Estimates from a network trained on simulations for possibly hypothetical materials (not simulated directly).

According to ML-r2SCAN+rVV10 with HSE06 band edges, F-43m GaN(110) on F-43m InP(110) has a valence offset (film less substrate) of -1.1 eV. According to ML-HSE06+D3, Bi₇TiSb₂₄Se₄₈ (Cm) has an estimated band gap of 0.9 eV. At the ML-r2SCAN with HSE06 band edges level, the Ir₂P–Ge (110) interface (remark: this method failed a lab check) shows an electron barrier of 0.5 eV. According to an ML model of the study of a defect (r2SCAN, against HSE06's band edges), Hᵢ in ordered Hf₀.₈₇₅Ti₀.₁₂₅O₂ (P1) (remark: further charges may be stable) has a defect's formation energy in mid-gap, under the growth that favours it of 0.3 eV. According to ML-r2SCAN+U, Ba₇Fe(InO₃)₆ (R3̄) (remark: without LO-TO splitting) has a top optical phonon of 656 cm-1. At the ML-HSE06 with spin–orbit coupling level, the junction between GaP and In₀.₁₈₇₅Al₀.₃₁₂₅Ga₀.₅As, pseudomorphic on GaAs(001) (remark: this method failed a lab check) shows an electron barrier from the first layer into the second of 0.1 eV. According to ML-r2SCAN and HSE06, Sr9MgGa16O34 (P3221) has a static permittivity of 13. At the ML-HSE06 on a learned potential's paths level, interstitial strontium diffusion in SrNi₂Al(PO₄)₃ (Imma) (ion charge: 2, path: the easiest) shows a migration barrier of 1.6 eV. According to ML-r2SCAN+U, Cs₂Zn₂(TeO₄)₃ (P2₁3) has a shear modulus of 44 GPa. According to ML-r2SCAN+rVV10 with HSE06 band edges, monoclinic Bi₂Se₃O₁₀ (110) covered by cubic TaC (100) (remark: this method failed a lab check) has an electron barrier of 0.9 eV. According to ML-DFT-HSE06, LiTaSO₆ (P3̄1c) has an estimated band gap of 4.3 eV. According to ML-HSE06 with spin–orbit coupling, the junction between In₀.₀₆₂₅Al₀.₆₈₇₅Ga₀.₂₅N and Al₀.₇₅In₀.₂₅N, pseudomorphic on GaN(0001) (remark: this method failed a lab check) has a hole barrier from the first layer into the second of -0.2 eV.